ML-r2SCAN+rVV10 predicts that monolayer PtS2 on Ti2CCl2 has an unrelaxed work of adhesion of 0.24 J/m². ML-r2SCAN+rVV10 gives monolayer SnSe2 in contact with CuZn(110) an unrelaxed work of adhesion of 3.77 J/m². ML-r2SCAN+rVV10 gives monolayer ZrS3 in contact with MoSi2(110) an unrelaxed work of adhesion of 1.48 J/m². ML-r2SCAN+rVV10 predicts that monolayer ZrNCl in contact with Ir(111) has an unrelaxed work of adhesion of 0.38 J/m². ML-r2SCAN+rVV10 predicts that monolayer SnO in contact with AuAl2(111) has an unrelaxed work of adhesion of 0.81 J/m². ML-r2SCAN+rVV10 gives monolayer GaSe in contact with W(110) an unrelaxed work of adhesion of 1.78 J/m². ML-r2SCAN+rVV10 predicts that monolayer MoSSe (Se side down) on HfSiS has an unrelaxed work of adhesion of 0.30 J/m². ML-r2SCAN+rVV10 predicts that monolayer SnS in contact with Pd(100) has an unrelaxed work of adhesion of 2.48 J/m². ML-r2SCAN+rVV10 predicts that monolayer MoS2 in contact with Bi(0001) has an unrelaxed work of adhesion of 0.30 J/m². ML-r2SCAN+rVV10 predicts that monolayer α-In2Se3 (octahedral In down) in contact with Zn(10-10) has an unrelaxed work of adhesion of 0.52 J/m². ML-r2SCAN+rVV10 predicts that monolayer PtS2 in contact with HfTe2 has an unrelaxed work of adhesion of 0.24 J/m². ML-r2SCAN+rVV10 predicts that monolayer BiOI in contact with Tl(10-10) has an unrelaxed work of adhesion of 0.32 J/m². ML-r2SCAN+rVV10 predicts that monolayer InSe on Cd(0001) has an unrelaxed work of adhesion of 0.37 J/m². ML-r2SCAN+rVV10 predicts that monolayer ZrS2 in contact with NbC(100) has an unrelaxed work of adhesion of 1.06 J/m². ML-r2SCAN+rVV10 gives monolayer ZrS2 on Td-WTe2 an unrelaxed work of adhesion of 0.27 J/m². ML-r2SCAN+rVV10 predicts that monolayer Bi2Te3 in contact with ZrC(100) has an unrelaxed work of adhesion of 0.51 J/m².